triclinic SrZn₄O₉ (P1, No. 1); ML-r2SCAN+U; mean linear thermal expansion at 300 K: 10 ppm/K